Cu2HgGeTe4 [I-42m], (102) surface by ML-r2SCAN meta-GGA → surface energy 0.3 J/m2